Estimates, from a fitted model

Columns: ML-estimated thermal conductivity [W/(m K)]; ML-estimated θ_D [K]
Ba2LaInS5 is 0.88 250
Cs3Ga6Bi2Te26 is 0.397 150
Sn2SeO5 is 3.70 320
Cd0.1Mg1.9Sn is 3.20 310
Cu0.68Ag0.3InTe1.6S0.4 is 0.98 190
ZnGa3GeSb5 is 6.6 260
AlAgI4O12 [P-1] is 1.05 250
CoEuSb [P63/mmc, No. 194] is 6.2 230